Output of a DFT surrogate for possibly hypothetical materials (not first-principles results).

With ML-r2SCAN meta-GGA, we obtain for C13H10ClN3OS (No. 2) a high-frequency dielectric constant ε∞ (r2SCAN) of 3.17.
With ML-r2SCAN meta-GGA, we obtain for Ca3MgTe4 (No. 123) a high-frequency dielectric constant ε∞ (r2SCAN) of 6.41.
Calculations on Ca2MgSb2 (No. 36) with ML-HSE06 hybrid DFT yield an electronic contribution to the dielectric constant of 8.9.
Calculations on FeSb2Sc3Se9 (No. 11) with ML-HSE06 hybrid DFT yield an electronic contribution to the dielectric constant of 10.5.
Calculations on F6HgZn2 (No. 162) with ML-r2SCAN meta-GGA yield a high-frequency dielectric constant ε∞ (r2SCAN) of 2.72.
Calculations on AgBa2In2O6 (No. 12) with ML-r²SCAN and HSE06 yield an electronic contribution to the dielectric constant of 4.69.
With ML-HSE06 hybrid DFT, we obtain for CdGa4K2O11TeU (No. 40) an electronic contribution to the dielectric constant of 3.38.
Calculations on CaO12Sr3Ti4 (No. 204) with ML-r²SCAN and HSE06 yield an electronic contribution to the dielectric constant of 5.14.
With ML-HSE06, on the structure from r²SCAN+U, we obtain for CoMnO7P2 (No. 1) an electronic contribution to the dielectric constant of 2.94.
With ML-HSE06 hybrid DFT, we obtain for LiAlGeO4 (Pnma) an electronic contribution to the dielectric constant of 2.99.
Calculations on NaCuSe (P4/nmm) with ML-HSEsol yield an electronic contribution to the dielectric constant of 6.08.
Calculations on Al2Ba3O6 (No. 148) with ML-PBE0 yield an electronic contribution to the dielectric constant of 3.08.
Calculations on In2Mg3O12Si3 (No. 227) with ML-r2SCAN meta-GGA yield an electronic contribution to the dielectric constant of 3.32.
With ML-HSE06 hybrid DFT, we obtain for Ba2CdSe6U (No. 225) an electronic contribution to the dielectric constant of 8.5.
Calculations on Li2ZnGeS4 (Pc) with ML-HSE06 hybrid DFT yield an electronic contribution to the dielectric constant of 4.41.
Calculations on antimony tritelluride (Sb2Te3) (No. 166) with ML-HSE06, on the structure from r²SCAN+rVV10 yield a HSE06 electronic dielectric constant of 31.3.